Estimates from a network trained on simulations:

Calculations on InAsSe4 (I-4) with ML-r2SCAN+rVV10 yield a predicted band gap of 1.3 eV.
Calculations on the CaO2H2(0001)/SiC(100) (F-43m) interface, fit 2 with ML-r2SCAN+rVV10 with HSE06 band edges yield a valence offset (film less substrate) of -2.9 eV.
Calculations on GaN3H9F3 (P2_1/c) with ML-r²SCAN yield an electronic permittivity by r2SCAN of 2.3.
Calculations on the NbSe2/single-layer PdS2 contact with ML-r2SCAN+rVV10 with HSE06 band edges (remark: this method failed a lab check) yield an electron barrier of 1.5 eV.
Calculations on Ti5Tl2O11 (C2/m) with ML-r²SCAN (remark: without LO-TO splitting) yield a highest zone-center phonon frequency of 899 cm⁻¹.
Calculations on Ir3Sc8Hf3Ca12O34 (P2_1/c) with ML-HSE yield an electronic permittivity of 4.6.
With ML-r2SCAN+rVV10, we obtain for C20H18F4Np2CaO6 (P-1) a hole mass of 39 m_e.
With ML-r²SCAN, we obtain for a dilute Y impurity in Cu (Fm-3m) a heat of solution from its element of 1.1 eV.
Calculations on the (11-1) ZnK2GeTe4 surface (C2/c) with ML-r²SCAN yield a surface energy of 0.2 J/m².
With ML-HSE06+SOC, we obtain for Ga0.3125Al0.6875P/In0.5Al0.1875Ga0.3125P on AlAs(001) (remark: this method failed a lab check) an electron barrier from the first layer into the second of 0.4 eV.
Calculations on a single B ↔ Y site swap in BY2S4 (P4/nnc) (charge: 0) with ML-r2SCAN+rVV10 yield an energy to exchange two nearby atoms of 4.5 eV.
Calculations on a Hf(0001) coating on B-terminated aluminium diboride-structured ZrB2(0001) with ML-r2SCAN+rVV10 (remark: this method failed a lab check) yield a work of separation of 6.5 J/m².
With ML-RPBE, we obtain for the (11-20) Cu2Zn7 surface (P-3m1) an adsorption energy of H by RPBE of 0.3 eV.
With ML-r²SCAN, we obtain for TlLuCl6 (Amm2) a formation energy of -1.7 eV per atom.
With ML-r2SCAN+rVV10, we obtain for Y3BS6 (Cc) a hole mass of 1.5 m_e.
Calculations on KAcSc3IO6 (P21) with ML-r2SCAN+rVV10 yield a formation energy of -3.4 eV per atom.
Calculations on Cs2ZrCl6(110) on top of rhombohedral InSe(0001) with ML-r2SCAN+rVV10 (remark: this method failed a lab check) yield a work of separation of 0.1 J/m².
Calculations on germanium substituting for carbon (Ge_C) in SeC2 (P2_1/c) (at the defect's most favorable μ limit) with ML-r2SCAN with HSE06 band edges (remark: further charges may be stable) yield a formation energy with Fermi level in mid gap of 1.6 eV.
With ML-r2SCAN+U, we obtain for MnBi2O4 (P42/mbc) a bulk modulus of 45 GPa.
Calculations on the (105) surface of Ca4ZnS5 (Immm) (from the bulk band edges) with ML-HSE yield an ionization potential of 5.4 eV.
Calculations on KLaTi2Bi2O2 (P-4m2) with ML-HSE yield a predicted band gap of 0.0 eV.
Calculations on the (112) Ag3Li surface (I4/mmm) with ML-r²SCAN yield a work function of 4.0 eV.
With ML-r²SCAN, we obtain for the neutral ruthenium vacancy (V_Ru) in RuGeN3O11 (R-3c) (Ru-rich chemical potentials) a formation energy of 4.4 eV.
Calculations on AlNb3O6 (P6322) with ML-r²SCAN yield a mean lattice thermal conductivity with one isotope of each element at 300 K by the Boltzmann equation in r2SCAN of 26 W/(m K).